Compound & Symmetry & Method & Result \\
\hline
Cl$_6$N$_{10}$Tl$_3$Y$_2$ & P$\bar{1}$ & ML-DFT-HSE06 & formation energy -0.73 eV per atom \\
C5H10CuO6 & P21 & ML-r²SCAN+rVV10 & predicted band gap 1.67 eV \\